Surrogate-model predictions

Within estimated DFT-r2SCAN, Re hopping between interstitial positions in hexagonal B1 N1 (P63/mmc, #194) (hexagonal, charge state 0) is found to have a migration barrier of 0.52 eV.

Vanadium hopping between interstitial positions in hexagonal S2 W1 (P63/mmc, #194) (bulk 2H, charge state +3) was studied in ML-predicted DFT-r2SCAN, where its migration barrier equals 1.31 eV.

Mo hopping between interstitial positions in Ga1 Sb1 (charge state 0) was studied in surrogate DFT-r2SCAN, where its migration barrier equals 1 eV.

He hopping between interstitial positions in Au was studied in estimated DFT-r2SCAN, where its migration barrier equals 0.13 eV.

Ga hopping between interstitial positions in tetragonal O2 Zr1 (P42/nmc, #137) (tetragonal, charge state +3) was studied in ML-estimated DFT-r2SCAN, where its migration barrier equals 1.97 eV.

S hopping between interstitial positions in hexagonal Be1 O1 (P63mc, #186) (wurtzite, charge state +2) was studied in surrogate DFT-r2SCAN, where its migration barrier equals 1.85 eV.

Ge migration by the interstitial mechanism in SnO (P4/nmm) (tetragonal, charge 0) was studied in ML-estimated DFT-r2SCAN, where its migration barrier equals 0.84 eV.

Within estimated DFT-HSE06, Co hopping between interstitial positions in cubic O3 Y2 (Ia-3, #206) (bixbyite, charge state +3) is found to have a migration barrier of 1.63 eV.

As hopping between interstitial positions in cubic O3 Sc2 (Ia-3, #206) (bixbyite, charge state +5) was studied in estimated DFT-r2SCAN, where its migration barrier equals 2.11 eV.

Br hopping between interstitial positions in cubic Cu2 O1 (Pn-3m, #224) (cuprite, charge state -1) was studied in estimated DFT-r2SCAN, where its migration barrier equals 0.23 eV.

Y migration by the vacancy mechanism in HfO2 (P21/c) (monoclinic, on Hf's site, paired with a vacancy of Hf, charge -5) was studied in ML-predicted DFT-r2SCAN, where its migration barrier equals 2.74 eV.

Be migration by the interstitial mechanism in CaF2 (Fm-3m) (fluorite-type, charge +2) was studied in surrogate DFT-r2SCAN, where its migration barrier equals 0.95 eV.

Y hopping between interstitial positions in trigonal O2 Si1 (P3221, #154) (α-quartz, charge state +3) was studied in ML-estimated DFT-r2SCAN, where its migration barrier equals 0.6 eV.

Within ML-estimated DFT-r2SCAN, Fe hopping between interstitial positions in rhombohedral Al2 O3 (R-3c, #167) (corundum, charge state +1) is found to have a migration barrier of 2.74 eV.

Cr hopping between interstitial positions in Cd1 Te1 (charge state +1) was studied in ML-predicted DFT-HSE06, where its migration barrier equals 0.46 eV.

Within estimated DFT-r2SCAN, Bi hopping between interstitial positions in monoclinic Ga1 In1 O4 Zn1 (P2/m, #10) (ordered crystalline, charge state +1) is found to have a migration barrier of 1.02 eV.